Estimates, from a fitted model

Columns: ML-estimated thermal expansion coefficient [10⁻⁶/K]; ML-estimated highest phonon frequency [cm^-1]; ML-estimated volume per atom [Å³ per atom]; ML-estimated enthalpy of formation [eV/atom]; ML-estimated elastic modulus E [GPa]
PSrO3F: 16.3 1200 13.82 -3.24 79
Hf2KSe6: 17.4 240 27.5 -1.27 38.4
NaIn0.9Yb0.1As2O7: 8.9 1000 13.18 -1.77 94
FeBiSe: 15.0 250 21.0 -0.19 107
CdZnMnO4 [Imma, orthorhombic]: 8.9 660 11.38 -1.72 144
SrFeAgF6: 14.7 520 14.41 -2.81 53
NaGaSiO4: 10.3 1000 13.22 -2.68 78
AlTe: 16.2 410 29.4 -0.52 37.1
GdO6Sr2V: 8.5 830 14.62 -3.22 127
Zr6AlSiC4: 8.2 620 15.22 -0.96 280
Fe2N0.658C0.2515B0.0105: 17.7 830 9.80 -0.04 199
Sc0.95Mg0.05: 10.8 250 24.8 -0.13 76
CLa: 8.8 710 21.5 -0.42 90
LaCr0.74Mg0.26O3: 9.1 740 11.86 -3.22 223
Al6Se5PbO12: 8.4 880 15.69 -2.16 81
Mn2Bi0.03Sb0.97: 31.0 230 18.12 -0.10 58